| crystal | space group | theory | incompressibility [GPa] |
|---|---|---|---|
| AlHf2 | I4/mcm | ML-DFT-PBEsol | 115 |